ML estimates (not first-principles results)

Within ML-r2SCAN+rVV10, C4H10Cl4O2Mo (space group Cc) is found to have a log moment slope with log volume of 0.0.
Within ML-r²SCAN, Gd2Ir3Ru9 (space group R32) is found to have a log moment slope with log volume of 0.6.
Nb2Li5Ir (space group Amm2) was studied in ML-r²SCAN, where its log moment slope with log volume equals 2.6.
Within ML-r²SCAN, MnPd9Si2 (space group P4/mmm) is found to have a log moment slope with log volume of 0.3.
ZrNiN (space group P-62m) was studied in ML-r²SCAN, where its log moment slope with log volume equals 3.6.
Li5Ce5B48 (space group Pmmm) was studied in ML-r²SCAN, where its log moment slope with log volume equals 1.0.
NbCr3Au4 (space group P4/mmm) was studied in ML-r²SCAN, where its log moment slope with log volume equals 0.6.
Co2ScFeO6 (space group R3) was studied in ML-r2SCAN+U, where its log moment slope with log volume equals 0.2.
Mn4Al2Fe4Si (space group P-3m1) was studied in ML-r²SCAN, where its log moment slope with log volume equals 0.9.
Within ML-r²SCAN, Sc5CoAg4 (space group P-4m2) is found to have a log moment slope with log volume of 1.1.
Within ML-r²SCAN, Ca2Al2V2N (space group C2/m) is found to have a log moment slope with log volume of 1.7.
Within ML-r2SCAN+U+rVV10, RbNiI3 (space group P63/mmc) is found to have a log moment slope with log volume of 0.1.
Within ML-r2SCAN+U, Mn(SeO4)F (space group C2/c) is found to have a log moment slope with log volume of 0.1.
Within ML-r2SCAN+U, Cr5(SiO4)4 (space group P-1) is found to have a log moment slope with log volume of 0.2.
Within ML-r2SCAN+U, ZnFe2(SbO4)2(OH)2 (space group P21/c) is found to have a log moment slope with log volume of 0.0.
Mn3CoOs4 (space group Pm) was studied in ML-r²SCAN, where its log moment slope with log volume equals 1.6.
Within ML-r²SCAN, EuAl2 (space group Imma) is found to have a log moment slope with log volume of 0.0.
Within ML-r²SCAN, Sr6CdRu2O12 (space group C2/m) is found to have a log moment slope with log volume of 0.2.
Within ML-r²SCAN, W2Fe3As (space group P63/mmc) is found to have a log moment slope with log volume of 1.1.
SrMnCr5O17 (space group P63/mmc) was studied in ML-r²SCAN, where its log moment slope with log volume equals 0.0.
Within ML-r2SCAN+U, Ta3Fe7P14O52 (space group Cm) is found to have a log moment slope with log volume of 0.0.
Sc2CuGe2 (space group C2/m) was studied in ML-r²SCAN, where its log moment slope with log volume equals 0.4.
Pa18Cr2Fe3Ni (space group R-3) was studied in ML-r²SCAN, where its log moment slope with log volume equals 7.2.
Eu4Bi3 (space group I-43d) was studied in ML-r2SCAN+rVV10, where its log moment slope with log volume equals 0.1.
Nb2V3P10Ir2Rh3 (space group P21) was studied in ML-r²SCAN, where its log moment slope with log volume equals 4.8.
Within ML-r²SCAN, Hf9Nb3V12C4 (space group P63mc) is found to have a log moment slope with log volume of 7.8.
Within ML-r²SCAN, NbTa3Ru4 (space group P4/mmm) is found to have a log moment slope with log volume of 5.9.
SiCoRuIr (space group Pmmm) was studied in ML-r²SCAN, where its log moment slope with log volume equals 1.3.
YIr2O6 (space group P-31m) was studied in ML-r²SCAN, where its log moment slope with log volume equals 0.3.
SrCu(TeO4)2 (space group C2) was studied in ML-r²SCAN, where its log moment slope with log volume equals 0.0.
Within ML-r²SCAN, Mn2CrGe (space group P4/mmm) is found to have a log moment slope with log volume of 0.9.